Calculated results with some random noise added

4H-SiC (P63mc), Sc-on-Si substitution immediately neighbouring an interstitial O atom | approximate HSE06 | binding energy associated with Sc_Si(-1) + O_i(0) → Sc_Si–O_i(-1): 0.8 eV
c-Si, nearest-neighbour configuration of B substituting for Si and In on the Si sublattice | approximate HSE06 | E_B (neutral): 0.42 eV
monoclinic HfO2, oxygen interstitial beside an oxygen atom at an interstitial site | approximate HSE06 (remark: O_i–O_i(-4) may not be converged) | energy gain upon O_i(-2) + O_i(-2) → O_i–O_i(-4): -0.7 eV
baddeleyite (ZrO2), Sr-on-Zr substitution and the Mg-on-Zr substitution on neighbouring sites | approximate HSE06 | complex binding energy for total charge -4: -0.6 eV